Calculated results with some random noise added

## monoclinic HfO2 (P21/c, monoclinic), (C_O + C_O) complex
approximate HSE06 results
remark: a level of C_O–C_O may be missing
transition level ε(-/2-) measured from the VBM: 4.22 eV